A machine-learned model estimated all of the following values to approximate the stated functional; they are not calculations or measurements. Some random noise has been added.

In estimated r2SCAN+rVV10, the work of separation after relaxation associated with the Rh(111)/VN(001) (rock salt structure) boundary decorated with S at an areal density of 10.9 nm^-2 (remark: this method has passed no lab check, and failed one on pairs that react) is 1.1 J/m².
For an overlayer of Ru(0001) on HfO2(-111) (baddeleyite structure) with 0.57 ML of S at the buried interface (remark: this method failed a lab check: a work of adhesion's change between two substrates), the estimated r2SCAN+rVV10 relaxed separation energy per unit area is 0.60 J/m².
For Cu occupying one Ce site and Y at a site normally held by Ce on neighbouring sites in CeO2, the pair dissociation energy (energy needed to split the neutral pair into isolated neutral defects) expected from estimated HSE06 is 0.3 eV.
The estimated HSE06 binding energy (separated minus paired, all defects neutral) for Ba on a host lattice site as a nearest neighbour of the Ti-on-Si substitution in silicon is 2.87 eV.
As for the defect in Ge (Fd-3m) made by adding the Ta interstitial to a cluster of one Mg substituted next to a vacancy, the interstitial binding energy (relative to the existing neutral cluster and a distant neutral interstitial, positive if bound) with estimated HSE06 comes out at about 2.6 eV.
The estimated HSE06 result for the complex binding energy (sum of the two neutral formation energies minus that of the neutral pair) of Hf at a site normally held by Sc and substitutional Pd on the Sc site in adjacent positions in the bixbyite Sc2O3 lattice is 1.2 eV.
